Compound; Symmetry; Case; Method; Remark; Result
MnSn (30-31); P6/mmm; -; ML-r²SCAN; -; surface energy σ 0.99 J m-2
BaSrPd2N2; P-4m2; -; ML-HSE; -; predicted bandgap 0.00 eV
BaAgSb; P63/mmc; interstitial Sb, in the growth that favours it most; ML-r²SCAN+rVV10 with HSE06 band edges; further charges may be stable; E_form (EF at midgap) 1.48 eV
Nb2SiTe4; P-1; Nb/Si site exchange, charge: 0; ML-r²SCAN; -; ΔE for site exchange of a nearby atom pair 2.69 eV
CaMg4S5; R-3; -; ML-r²SCAN; -; incompressibility 74 GPa
HfB2 on AlN(0001); -; -; ML-r²SCAN; -; interfacial energy 2.32 J m-2
CaSc3Ir4; P4/mmm; -; ML-r²SCAN; -; formation energy -0.86 eV atom⁻¹
Dy3Ru2Ga9; Immm; neutral dysprosium vacancy, Dy-rich; ML-r²SCAN; -; E_f 3.58 eV